# Machine-learning estimates for real and hypothetical materials (not calculations)

1. Ba₄FePd₃ (space group Pmm2): ML-r2SCAN electronic density of states at the Fermi level N(E_F) 0.519 per eV per atom
2. Ge₆Hg₇Tb₄ (space group Im3̄m): ML-r2SCAN electronic density of states at the Fermi level N(E_F) 0.312 per eV per atom
3. Ba15Cu21Ni12Sb2As28 (space group Cc): ML-r2SCAN electronic density of states at the Fermi level N(E_F) 0.389 per eV per atom
4. BaInPb₂ (space group Pnma): ML-r2SCAN electronic density of states at the Fermi level N(E_F) 0.405 per eV per atom
5. Ba₃Ir₈La (space group R3m): ML-r2SCAN electronic density of states at the Fermi level N(E_F) 0.75 per eV per atom
6. Tl2NbVS4 (space group P-6m2): ML-r2SCAN electronic density of states at the Fermi level N(E_F) 0.219 per eV per atom
7. MgRh₂Zr₃ (space group P4mm): ML-r2SCAN electronic density of states at the Fermi level N(E_F) 0.534 per eV per atom
8. Ag₁₁Ga₃La₆Ni₄Y₂₀ (space group P4̄m2): ML-r2SCAN electronic density of states at the Fermi level N(E_F) 0.82 per eV per atom
9. Rh₉Si₆Sn₂ (space group P6/mmm): ML-r2SCAN electronic density of states at the Fermi level N(E_F) 0.274 per eV per atom
10. GeNi₂Sc (space group Cmcm): ML-r2SCAN electronic density of states at the Fermi level N(E_F) 0.435 per eV per atom
11. Bi₄P₃SeSr₁₂ (space group Im3̄m): ML-r2SCAN+rVV10 electronic density of states at the Fermi level N(E_F) 0.188 per eV per atom
12. AlMgNiRu (space group F4̄3m): ML-r2SCAN electronic density of states at the Fermi level N(E_F) 0.364 per eV per atom
13. Nb5Ru6Ge (space group Immm): ML-r2SCAN electronic density of states at the Fermi level N(E_F) 0.712 per eV per atom
14. Cu₂Mn₃Sn (space group I4/mcm): ML-r2SCAN electronic density of states at the Fermi level N(E_F) 0.443 per eV per atom
15. CoLaPt4 (space group F-43m): ML-r2SCAN electronic density of states at the Fermi level N(E_F) 0.538 per eV per atom
16. Ba7Ho2Ag2P2Pt12 (space group R-3m): ML-r2SCAN electronic density of states at the Fermi level N(E_F) 0.316 per eV per atom
17. B₂BaP (space group R3m): ML-r2SCAN+rVV10 electronic density of states at the Fermi level N(E_F) 0.261 per eV per atom
18. Au₃Co₄Pt₂S₃Sc₁₁ (space group Pmmm): ML-r2SCAN electronic density of states at the Fermi level N(E_F) 0.401 per eV per atom
19. CuGa₂Li₆ (space group R3̄m): ML-r2SCAN electronic density of states at the Fermi level N(E_F) 0.260 per eV per atom
20. CuLiNiSi (space group F4̄3m): ML-r2SCAN electronic density of states at the Fermi level N(E_F) 0.353 per eV per atom
21. CoCrFeSb (space group F4̄3m): ML-r2SCAN electronic density of states at the Fermi level N(E_F) 0.579 per eV per atom
22. Ti4N2SbTe (space group P-6m2): ML-r2SCAN electronic density of states at the Fermi level N(E_F) 0.578 per eV per atom
23. Pd₃ScZn₇ (space group R3̄m): ML-r2SCAN electronic density of states at the Fermi level N(E_F) 0.437 per eV per atom
24. Re12WGe3 (space group Pmmm): ML-r2SCAN electronic density of states at the Fermi level N(E_F) 0.539 per eV per atom